Ag2AuGa2 [P-1] | ML-DFT-r2SCAN | K/G 4.03
La₂TaNH [I4̄m2, no. 119] | ML-DFT-r2SCAN | K/G 2.07
SrLa2MnO6 [C2] | ML-r2SCAN+U | K/G 2.45
RuAu₂Ni₅ [I4/mmm, no. 139] | ML-DFT-r2SCAN | K/G 2.91
Rb₄SiO₄ [P2₁/c, no. 14] | ML-DFT-r2SCAN | K/G 2.61
C₁₀H₈ZrN₁₄ [P1̄, no. 2] | ML-r2SCAN+rVV10 | K/G 2.11
Ti₃SiSnGe [P6/mmm, no. 191] | ML-DFT-r2SCAN | K/G 1.60
CaSrMgAs₂ [Cmc2₁, no. 36] | ML-r2SCAN+rVV10 | K/G 1.51
Mo3Hg [Pm-3n] | ML-DFT-r2SCAN | K/G 2.54
Pt₂Cu [Pnma, no. 62] | ML-DFT-r2SCAN | K/G 3.26
BaRa₂Ta₆F₃₆ [P1̄, no. 2] | ML-r2SCAN+rVV10 | K/G 2.17
Ca₂LaAg₃ [P4/mmm, no. 123] | ML-DFT-r2SCAN | K/G 2.57